* melt-quenched amorphous SnOxNy (N/(N+O) = 0.77): ML-r²SCAN (remark: a learned potential made the glass) static relative permittivity εr 21.0
* melt-quenched amorphous Si0.79W0.21O2.21: ML-r²SCAN (remark: a learned potential made the glass) static relative permittivity εr 4.82
* melt-quenched amorphous Ge37Se16Si18Te29: ML-r²SCAN (remark: a learned potential made the glass) static relative permittivity εr 17.8
* amorphous Si86W7B7 oxynitride with 35% N: ML-r²SCAN (remark: a learned potential made the glass) static relative permittivity εr 5.73
* melt-quenched amorphous Nb0.59Ti0.18Al0.17Ga0.06O2.18: ML-r²SCAN (remark: a learned potential made the glass) static relative permittivity εr 20.0
* amorphous B45Al38Ca17 oxide: ML-r²SCAN (remark: a learned potential made the glass) static relative permittivity εr 6.79
* melt-quenched amorphous Si0.67C0.33 (density 2.329 g/cm³): ML-r²SCAN (remark: a learned potential made the glass) static relative permittivity εr 16.0
* melt-quenched amorphous In9Sb61Sn30: ML-r²SCAN (remark: a learned potential made the glass) static relative permittivity εr 33.5
* melt-quenched amorphous Si0.82Sn0.1Zr0.08O2: ML-r²SCAN (remark: a learned potential made the glass) static relative permittivity εr 4.96
* amorphous Sb32Se49S19: ML-r²SCAN (remark: a learned potential made the glass) static relative permittivity εr 23.3
* melt-quenched amorphous Ba0.96Hf0.04O1.04: ML-r²SCAN (remark: a learned potential made the glass) static relative permittivity εr 17.8
* melt-quenched amorphous Zr0.63Hf0.2Al0.17O1.915: ML-r²SCAN (remark: a learned potential made the glass) static relative permittivity εr 20.6